Surrogate-model predictions

| compound | theory | remark | work of separation [J/m²] |
|---|---|---|---|
| Cmcm NbB(111) on Pm-3m VIr3(110) | ML-estimated r2SCAN+rVV10 | - | 6.55 |
| CaCN$_{2}$ (01-12) covered by YH$_{2}$ (110) | ML-estimated r2SCAN+rVV10 | this method failed a lab check: work of separation | 1.43 |
| interface between La (111) and rhenium diboride-type ReB$_{2}$ (10−10) | ML-estimated r2SCAN+rVV10 | this method has passed no lab check, and failed one on pairs that react | 3.54 |
| ScPt (110) covered by ScSe (100) | ML-estimated r2SCAN+rVV10 | - | 1.22 |
| CdO (100) covered by ZrMo$_{2}$ (100) | ML-estimated r2SCAN+rVV10 | this method failed a lab check: work of separation | 3.14 |
| Fm-3m Cu(100) on Pnma TiSi(110) | ML-estimated r2SCAN+rVV10 | - | 2.99 |
| Ni$_{3}$Si (100) covered by Ti$_{4}$O$_{5}$ (001) | ML-estimated r2SCAN+rVV10 | - | 3.19 |
| interface between Re (0001) and zircon-type ZrSiO$_{4}$ (100) | ML-estimated r2SCAN+rVV10 | this method failed a lab check: a work of adhesion's change between two substrates | 1.03 |
| Pm-3m Po(100) on I4/mmm Th2N2Te(103) | ML-estimated r2SCAN+rVV10 | this method failed a lab check: work of separation | 0.59 |
| CdAs$_{2}$ (110) covered by Rb$_{2}$Se (111) | ML-estimated r2SCAN+rVV10 | - | 0.84 |
| ferroelectric orthorhombic ZrO$_{2}$ (110) covered by Pt$_{2}$Ge (10-10) | ML-estimated r2SCAN+rVV10 | this method failed a lab check: work of separation | 1.38 |
| I41md NbP(103) on P2/c InTaO4(110) | ML-estimated r2SCAN+rVV10 | this method failed a lab check: work of separation | 1.28 |